Surrogate-model predictions

{"formula": "film of Pt2Si3(0001) (P63/mmc) on CaIn2P2(0001) (P63/mmc)", "xc": "estimated r²SCAN+rVV10", "remark": "this method failed a lab check: work of separation", "ideal work of separation [J/m²]": 2.23}